# Output of a DFT surrogate for possibly hypothetical materials

According to ML-DFT (r2SCAN), the (0001) surface plane of Cs-Au-In compound CsAu2In3 (space group R-3m) has a workfunction of 1.84 eV.
At the ML-DFT (r2SCAN) level, a CuRe3GeOs3(120) slab (space group Pca21) shows a workfunction of 4.84 eV.
According to ML-DFT (r2SCAN), a La6AlB2Os3(30-31) slab (space group P6/mmm) has a workfunction of 2.64 eV.
According to ML-DFT (r2SCAN), the (110) surface of Ca2Al3 (space group Cmcm) has a workfunction of 2.93 eV.